Estimates for ideal, clean interfaces

- Fm-3m CoSi2(111) on Cc Cu2SnS3(010): ML-r²SCAN+rVV10 (remark: this method failed a lab check: work of separation) work of separation per unit area 1.44 J m-2
- I4/mcm V5Si3(110) on Pm-3m TlBr(110): ML-r²SCAN+rVV10 (remark: this method failed a lab check: work of separation) work of separation per unit area 1.44 J m-2
- P-3m1 Ag2F (10-10)/Pm-3m YPt3 (100) interface: ML-r²SCAN+rVV10 work of separation per unit area 2.78 J m-2
- P2_13 CoSi (111)/Fd-3m Ge (111) interface: ML-r²SCAN+rVV10 (remark: this method failed a lab check: work of separation) work of separation per unit area 2.55 J m-2
- B-terminated Mo2B (001) with a Rh (001) overlayer: ML-r²SCAN+rVV10 (remark: this method has passed no lab check, and failed one on pairs that react) interface separation energy 5.4 J m-2
- I-42m Cu2CdSiTe4 (001)/P-4m2 InGaAs2 (001) [zincblende (100)] interface: ML-r²SCAN+rVV10 work of separation per unit area 0.84 J m-2
- TaN-terminated Ta2N (−12−11) with a NiAl (110) overlayer: ML-r²SCAN+rVV10 (remark: this method has passed no lab check, and failed one on pairs that react) interface separation energy 3.43 J m-2
- Al-terminated Nb2AlC (0001) with a Pd (001) overlayer: ML-r²SCAN+rVV10 (remark: this method has passed no lab check, and failed one on pairs that react) interface separation energy 5.24 J m-2